Estimates for ideal, clean interfaces

crystal & theory & W$_{sep}$ [J/m2] \\
\hline
orthorhombic LaGaO$_{3}$(100)/cubic SiGe(110) junction & estimated r2SCAN+rVV10 & 2.02 \\